Machine-learning estimates, not calculations

1. zircon-type HfSiO$_4$, defect pair of a nickel interstitial defect and silicon-site carbon (Ni$_\text{i}$–C$_\text{Si}$): ML-estimated HSE06 E$_b$ (neutral defects, energy cost of separating the pair) 1.33 eV
2. 2H-MoS$_2$, defect pair of molybdenum-site zirconium and molybdenum-site tungsten (ZrMo–WMo): ML-HSE06 E$_b$ (W$_\text{Mo}^{×}$ + Zr$_\text{Mo}$′′ -> (W$_\text{Mo}$-Zr$_\text{Mo}$)′′, energy cost of separating the pair) -0.13 eV